Estimates from a network trained on simulations for materials that may not exist (not calculations):

With ML-hybrid DFT (HSE06), we obtain for a Zn-site vacancy (V(Zn)) in CdSeTe2Zn2 in Cmc21, orthorhombic (remark: further charges may be stable) a transition level above valence band (0/-1) of 0.41 eV.
With ML-DD-RSH-CAM, we obtain for Ta-site W (W(Ta)) in InO4Ta in P2/c, monoclinic (remark: further charges may be stable) a transition level above valence band (0/-1) of 5.22 eV.
With ML-DD-RSH-CAM, we obtain for Se vacancy in Au2Ga2Te3Se in C2 (remark: further charges may be stable) a transition level above valence band (0/-1) of 0.81 eV.
Calculations on O-site N (N(O)) in Li3O4P in Pmn21, orthorhombic with ML-r2SCAN with HSE06 band edges (remark: further charges may be stable) yield a transition level above valence band (0/-1) of 3.59 eV.
With ML-r2SCAN with HSE06 band edges, we obtain for F-site Se (Se(F)) in BaF6Si in R-3m, rhombohedral (remark: further charges may be stable) a transition level above valence band (0/-1) of 5.45 eV.
Calculations on Se-site Sb (Sb(Se)) in B2BaSe6 in Cmce, orthorhombic with ML-r2SCAN with HSE06 band edges (remark: further charges may be stable) yield a transition level above valence band (0/-1) of 1.35 eV.
Calculations on Al-site vanadium in AlBCaO6Si in C2, monoclinic with ML-r2SCAN with HSE06 band edges (remark: further charges may be stable) yield a transition level above valence band (0/-1) of 5.25 eV.
Calculations on S-site N (N(S)) in S4SrY2 in Cmcm, orthorhombic with ML-r2SCAN+rVV10 with HSE06 band edges (remark: further charges may be stable) yield a transition level above valence band (0/-1) of 0.53 eV.